Ti2Be4Cu2Ir3Pt9 (P3m1) | ML-r2SCAN meta-GGA | product of resistivity and electron mean free path along the least favourable axis: 51 ×10⁻¹⁶ Ω m²